Calculated results with some random noise added

Calculations on the vacancy-boron pair (V(O)–B(Si)) in zircon-type HfSiO4 with approximate HSE06 hybrid DFT (remark: B_Si–v_O(-4) has rearranged away from the named sites; some electrons of B_Si–v_O(-4) may be the host's own; B_Si–v_O(-4) may not be converged) yield a (-/4-) CTL above the VBM of 7.17 eV.

Calculations on the copper-carbon pair (Cu(i)–C(O)) in α-quartz SiO2 with approximate HSE06 hybrid DFT yield a binding energy Eb (neutral pair from neutral constituents, > 0 is attractive) of 4.18 eV.

With approximate HSE06 hybrid DFT, we obtain for the zirconium-aluminum pair (Zr(Hf)–Al(Hf)) in ferroelectric orthorhombic HfO2 (remark: the host may rearrange around Al_Hf(+1)) a binding energy Eb ((Al(Hf)–Zr(Hf))^{+} formed from Al(Hf)^{+} + Zr(Hf)^{0}, > 0 is attractive) of -0.1 eV.

With approximate HSE06 hybrid DFT, we obtain for the titanium-magnesium pair (Ti(Hf)–Mg(Hf)) in HfZrO4 (space group Pc, monoclinic) (an ordered alloy) (remark: the host may rearrange around Mg_Hf–Ti_Hf(+1)) a (+/0) CTL above the VBM of 0.9 eV.

Calculations on Cl on O's site next to N on O's site in alpha-Al2O3 (space group R-3c) with approximate HSE06 hybrid DFT yield a (2+/+) CTL above the VBM of 0.9 eV.

With approximate HSE06 hybrid DFT, we obtain for vacancy-mediated fluorine diffusion on the oxygen sublattice in hexagonal La2O3 (space group P-3m1, trigonal) (+3 charge state) (remark: The guest and the vacancy have formal charges of one sign, so they may repel, and be kept together only by the definition) a migration energy for two-dimensional diffusion in the (0 0 1) plane of 0.24 eV.

With approximate HSE06 hybrid DFT, we obtain for Hf on Ga's site next to Zr on Ga's site in β-Ga2O3 (space group C2/m) a binding energy Eb (neutral pair from neutral constituents, > 0 is attractive) of -0.6 eV.

With approximate HSE06 hybrid DFT, we obtain for the platinum-aluminum pair (Pt(Si)–Al(Si)) in diamond cubic Si a binding energy Eb (Fermi energy at the valence band edge, > 0 is attractive) of 1.33 eV.

With approximate HSE06 hybrid DFT, we obtain for the hydrogen-hydrogen pair (H(i)–H(i)) in Cu2O (space group Pn-3m, cubic) (remark: the host may rearrange around H_i–H_i(-2)) a (0/2-) CTL below the CBM of 0.05 eV.

Calculations on vacancy-mediated cobalt diffusion on the nickel sublattice in fcc Ni (space group Fm-3m, cubic) with approximate r2SCAN meta-GGA yield a barrier to long-range migration in three dimensions of 1.3 eV.

With approximate HSE06 hybrid DFT, we obtain for the scandium-beryllium pair (Sc(Ga)–Be(Ga)) in wurtzite GaN (space group P6_3mc, hexagonal) a binding energy Eb (neutral pair from neutral constituents, > 0 is attractive) of 0.03 eV.

Calculations on Pd migration by the vacancy mechanism in Au (space group Fm-3m) (fcc, on Au's site, paired with a vacancy of Au) with approximate r2SCAN meta-GGA yield a barrier to long-range migration in three dimensions of 0.57 eV.